Q: What does ML-r2SCAN+rVV10 give for In2Te5 in I4/m, no. 87?
A: The mean lattice thermal conductivity with one isotope of each element at 300 K by the Boltzmann equation in r2SCAN is 2.37 W/(m K).

Q: What does ML-r²SCAN give for Ca2ZnCdSe4 in I-42m, no. 121 (temperature: 300)?
A: The mean lattice thermal conductivity with one isotope of each element at 300 K by the Boltzmann equation in r2SCAN is 2.13 W/(m K).

Q: What does ML-r2SCAN+rVV10 give for BaLa2MnTe5 in I4/mcm (at 300 K)?
A: The isotopically pure lattice thermal conductivity is 0.64 W/(m K).

Task: estimate the ML-r2SCAN+rVV10 result for Cd3Se2Te in Cmc21, no. 36.
Answer: mean lattice thermal conductivity with one isotope of each element at 300 K by the Boltzmann equation in r2SCAN 2.92 W/(m K)

Task: estimate the ML-r²SCAN result for KAs3O8 in P-3.
Answer: mean lattice thermal conductivity with one isotope of each element at 300 K by the Boltzmann equation in r2SCAN 2.71 W/(m K)

Task: estimate the ML-r2SCAN+U result for Ga3SiB4O3F13 in R3, no. 146 (T = 300 K).
Answer: isotopically pure lattice thermal conductivity 0.61 W/(m K)

Q: What does ML-r²SCAN give for AlSbO4 in Cmmm, no. 65 (T = 300 K)?
A: The isotopically pure lattice thermal conductivity is 45 W/(m K).

Task: estimate the ML-r²SCAN result for Sr4GeP4 in I4mm, no. 107 (T = 300 K).
Answer: isotopically pure lattice thermal conductivity 2.20 W/(m K)

Q: What does ML-r2SCAN+rVV10 give for LaYbAl6Te6Se6 in Cmmm, no. 65 (temperature: 300)?
A: The mean lattice thermal conductivity with one isotope of each element at 300 K by the Boltzmann equation in r2SCAN is 0.91 W/(m K).

Q: What does ML-r2SCAN+rVV10 give for Cs2K2PdSe20 in P42/mcm, no. 132 (temperature: 300)?
A: The mean lattice thermal conductivity with one isotope of each element at 300 K by the Boltzmann equation in r2SCAN is 0.313 W/(m K).

Q: What does ML-r2SCAN+rVV10 give for Ca3In2Ga4Se8O4 in P21/m, no. 11 (T = 300 K)?
A: The isotopically pure lattice thermal conductivity is 1.36 W/(m K).

Task: estimate the ML-r2SCAN+rVV10 result for Ba3BiN in R-3m, no. 166 (temperature: 300).
Answer: mean lattice thermal conductivity with one isotope of each element at 300 K by the Boltzmann equation in r2SCAN 1.06 W/(m K)